amorphous CaO–SiO₂–Al₂O₃ (45.3 mol% CaO, 38.4 mol% SiO₂, 16.3 mol% Al₂O₃); ML-r2SCAN+rVV10 (remark: a learned potential made the glass); energy of formation from the elements -3.23 eV/atom
amorphous Ta₃₇Ge₁₈Se₄₅ (at.%); ML-r2SCAN+rVV10 (remark: a learned potential made the glass); energy of formation from the elements -0.55 eV/atom
amorphous HfO₂–GeO₂–Bi₂O₃ (93.4 mol% HfO₂, 5.1 mol% GeO₂, 1.5 mol% Bi₂O₃); ML-r2SCAN+rVV10 (remark: a learned potential made the glass); energy of formation from the elements -3.58 eV/atom
amorphous Hf80Ti12Ni8 oxide; ML-r2SCAN+rVV10 (remark: a learned potential made the glass); energy of formation from the elements -3.58 eV/atom
amorphous Cu58La29B13; ML-r²SCAN (remark: a learned potential made the glass); energy of formation from the elements -0.11 eV/atom
amorphous Zn79S15Sn6 oxide; ML-r2SCAN+rVV10 (remark: a learned potential made the glass); energy of formation from the elements -1.74 eV/atom
amorphous HfO₂–SiO₂–Ta₂O₅ (53.8 mol% HfO₂, 38.7 mol% SiO₂, 7.5 mol% Ta₂O₅); ML-r2SCAN+rVV10 (remark: a learned potential made the glass); energy of formation from the elements -3.31 eV/atom
amorphous SiO₂–B₂O₃–Ta₂O₅ (82.4 mol% SiO₂, 12.9 mol% B₂O₃, 4.7 mol% Ta₂O₅); ML-r2SCAN+rVV10 (remark: a learned potential made the glass); energy of formation from the elements -2.90 eV/atom
amorphous Sn76Al16Ge8 oxide; ML-r2SCAN+rVV10 (remark: a learned potential made the glass); energy of formation from the elements -1.92 eV/atom
amorphous HfO₂–Ta₂O₅ (77.3 mol% HfO₂, 22.7 mol% Ta₂O₅); ML-r2SCAN+rVV10 (remark: a learned potential made the glass); energy of formation from the elements -3.46 eV/atom
amorphous TeO₂–TiO₂–WO₃–Ta₂O₅ (61.8 mol% TeO₂, 17.8 mol% TiO₂, 15.7 mol% WO₃, 4.7 mol% Ta₂O₅); ML-r2SCAN+rVV10 (remark: a learned potential made the glass); energy of formation from the elements -1.82 eV/atom
amorphous As22Ta20Se22S36; ML-r2SCAN+rVV10 (remark: a learned potential made the glass); energy of formation from the elements -0.53 eV/atom